Surrogate-model predictions

ML-predicted HSE06 gives Mg on Hf's site next to interstitial O in m-HfO2 an energy gain upon Mg_Hf(0) + O_i(0) → Mg_Hf–O_i(0) of 1.41 eV.
estimated HSE06 predicts that interstitial Ni in the first coordination shell of F at an interstitial site in silicon has a neutral complex dissociation energy of 0.21 eV.